crystal, symmetry, case, method, remark, ionization potential [eV]
MgNaN(110) surface, #216, -, ML-r²SCAN, -, 2.84
C17H16O2S(001) surface, #2, -, ML-r²SCAN, -, 5.03
GeSbO7As(122) surface, #2, -, ML-r²SCAN+rVV10, -, 8.16
La2MnAlS6, P21/c, (001) surface, ML-r²SCAN+D4, -, 5.67
ScAlO3, R-3, (0001) surface, ML-r²SCAN, -, 5.69
SrTi3O8, P42/m, (120) surface, ML-r²SCAN+rVV10, -, 6.31
GaZnAgO3(001) surface, #20, -, ML-r²SCAN+rVV10, -, 5.80
Y2Th3N6, C2/m, (010) surface, ML-r²SCAN, -, 3.00
BaLi2IrS4, I222, (010) surface, ML-r²SCAN+rVV10, -, 5.32
In2SiTe, I-42d, (110) surface, ML-r²SCAN, -, 4.99
HoRbTe2(10-14) surface, #166, -, ML-r²SCAN+rVV10, 4f levels left out, 4.62
BeSiN2, Pna21, (120) surface, ML-r²SCAN+rVV10, -, 5.85